Rough figures, taken from calculations and perturbed at random

According to approximate HSE, Ba on Hf's site next to interstitial F in monoclinic HfO2 [P21/c] (remark: Ba_Hf–F_i can rearrange into a lower defect; the host may rearrange around Ba_Hf(0); the host may rearrange around F_i(0); F_i can rearrange into a lower defect) has an Eb (Ba_Hf⁰ + Fᵢ⁰ -> (Ba_Hf-Fᵢ)⁰, isolated defects minus complex) of 1.42 eV.